formula & symmetry & case & functional & remark & result \\
\hline
glassy SiZrOxNy (Si:Zr = 83:17, O:N = 75:25) & - & - & ML-r2SCAN+rVV10 & a learned potential made the glass & Young's modulus 105 GPa \\
a-Hf2Nb2O9/4H-SiC gate stack & - & - & ML-r2SCAN with hybrid band edges & a learned potential made the glass; this method failed a lab check & electron barrier 0.02 eV \\
bcc Ta & - & isolated Ni solute atom & ML-r2SCAN & - & heat of solution from its element 0.19 eV \\
Fm-3m SrF2(110) on Pnma NaMgF3(010) & - & - & ML-r2SCAN+rVV10 with HSE06 band edges & - & valence offset (film less substrate) -0.12 eV \\
C16H18F2O2Sn & P-1, triclinic & - & ML-r2SCAN+rVV10 & - & mean electron mass 6.0 m_e \\
Pm-3m HoMg(100) on P63mc GaN(11-20) & - & - & ML-r2SCAN+rVV10 with HSE06 band edges & this method failed a lab check; 4f levels left out & electron barrier 1.18 eV \\
Tl4ZrS4 & P-1, triclinic & neutral missing S atom, S-rich limit & ML-r2SCAN+rVV10 & - & defect formation energy 2.85 eV \\
NbB on ZnTe(001) & - & - & ML-r2SCAN & - & interface energy 1.70 J/m² \\
K2BeSiO4 & Pc & (010) surface & ML-r2SCAN & - & ionization energy 4.37 eV \\
Mg2IrZn3 & R-3m, rhombohedral & - & ML-r2SCAN & - & energy of formation -0.36 eV/atom \\
KCu4PS4 & P21 & P on Cu's site & ML-HSE06 & further charges may be stable & transition level above valence band (0/-1) 1.53 eV \\
Sc6PtCu2 & Immm, orthorhombic & (112) slab & ML-r2SCAN & - & work function 3.45 eV \\
MoSi2(110)–antimonene monolayer interface & - & - & ML-r2SCAN+rVV10 & - & unrelaxed work of separation 1.38 J/m² \\
Pm-3n W(111) on R-3m B6P(0001) & - & - & ML-r2SCAN+rVV10 with HSE06 band edges & this method failed a lab check & electron barrier 1.06 eV \\
Sr2Ni4GaGe3 & P-4m2, tetragonal & neutral missing Ge atom, Ge-rich limit & ML-r2SCAN & - & defect formation energy 2.12 eV \\
LaBr2F & I4/m, tetragonal & (110) slab & ML-r2SCAN+rVV10 & - & ionization energy 7.59 eV \\